Surrogate-model predictions

crystal	system	method	migration barrier [eV]
tetragonal ZrO₂	diffusion of interstitial vanadium, singly positive	ML-estimated HSE06	2.44
α-quartz GeO₂	diffusion of interstitial boron, singly negative	ML-estimated r²SCAN	2.12
zinc-blende ZnTe	diffusion of interstitial niobium, singly positive	ML-estimated HSE06	1.23
wurtzite BeO	diffusion of interstitial gallium, singly positive	ML-estimated r²SCAN	0.93